Surrogate-model predictions

[ML-r²SCAN+rVV10] cubic FeCo(110)/tetragonal YB₄(100): ideal work of separation = 2.55 J/m2
[ML-r²SCAN+rVV10] Ti(0001)/Sb₂O₃(100) interface (remark: this method failed a lab check: a work of adhesion's change between two substrates): ideal work of separation = 3.8 J/m2
[ML-r²SCAN+rVV10] I-43d Y2C3(110) on P63/mmc Ru(0001): ideal work of separation = 2.81 J/m2
[ML-r²SCAN+rVV10] orthorhombic ZnSb(010)/monoclinic ZrO₂(111): ideal work of separation = 0.57 J/m2
[ML-r²SCAN+rVV10] rhombohedral LiPb(11-20)/tetragonal CuGaSe₂(101) (remark: this method failed a lab check: work of separation): ideal work of separation = 0.74 J/m2
[ML-r²SCAN+rVV10] hcp Er(10-11)/rhombohedral LaCuO₂(01-12) (remark: this method failed a lab check: work of separation): ideal work of separation = 2.07 J/m2
[ML-r²SCAN+rVV10] rhombohedral NaRhO₂(10-14)/zircon-type ZrSiO₄(110): ideal work of separation = 1.09 J/m2
[ML-r²SCAN+rVV10] P63/mmc Dy(10-11) on Fd-3m Bi2Ru2O7(111): ideal work of separation = 5.24 J/m2
[ML-r²SCAN+rVV10] SiO₂(100) (P4₁2₁2)/cubic BeS(110): ideal work of separation = 2.14 J/m2
[ML-r²SCAN+rVV10] I4/mmm ZrH2(112) on Pnma Ca2Sn(100) (remark: this method failed a lab check: work of separation): ideal work of separation = 1.7 J/m2
[ML-r²SCAN+rVV10] tetragonal TiGa₃(101)/hexagonal Re(0001): ideal work of separation = 4.08 J/m2
[ML-r²SCAN+rVV10] orthorhombic MoGe₂(100)/hexagonal CrSb(0001): ideal work of separation = 2.68 J/m2